Approximate values from a learned model for known or invented materials:

* amorphous Ge₀.₁₁As₀.₁₅Te₀.₁₁Se₀.₆₃: an ML model of a learned potential density 4.30 g/cm³
* amorphous Ga₀.₀₄Si₀.₀₄As₀.₅₆Se₀.₃₁S₀.₀₅: an ML model of a learned potential density 4.22 g/cm³
* amorphous Ge17Si17Te43Se23: an ML model of a learned potential density 4.35 g/cm³
* amorphous silicon magnesium oxynitride (Mg/(Si+Mg) = 0.35, N/(N+O) = 0.36): an ML model of a learned potential density 2.73 g/cm³
* amorphous Mg45Ag31Si14Ti10 oxide: an ML model of a learned potential density 3.66 g/cm³
* amorphous Ga₀.₁₂Ge₀.₁₃Te₀.₂₅S₀.₅: an ML model of a learned potential density 3.78 g/cm³
* amorphous Mg₀.₀₆Sb₀.₀₄Te₀.₈₁Se₀.₀₉: an ML model of a learned potential density 5.64 g/cm³
* amorphous Ga₀.₁₆Ge₀.₁₈Te₀.₆₆: an ML model of a learned potential density 5.27 g/cm³
* amorphous boron oxynitride (N/(N+O) = 0.37): an ML model of a learned potential density 2.39 g/cm³
* amorphous As oxynitride with 20% N: an ML model of a learned potential density 3.91 g/cm³
* amorphous Sb16Se84: an ML model of a learned potential density 4.61 g/cm³
* amorphous Ge₀.₃₆Si₀.₀₆Sb₀.₀₅Se₀.₁₃S₀.₄: an ML model of a learned potential density 3.59 g/cm³